# A fitted model's guesses for known or invented materials (not first-principles results)

ML-DFT-r2SCAN run on BaSr₂Zr₂O₇ (Imm2, orthorhombic) finished: vibrational free energy at 100 K = 48.6 meV atom⁻¹
ML-DFT-r2SCAN run on V₅MoAl₂ (I4/mmm, tetragonal) finished: energy of formation including the spin-orbit interaction = -0.19 eV/atom
ML-DFT-r2SCAN run on Zr2RuRh3Ge4 (P-4m2) finished: ε_2 at 633 nm = 20.0
ML-r2SCAN+U run on BaMg3(SiO3)4 (R32) finished: vibrational free energy at 298 K = 70 meV atom⁻¹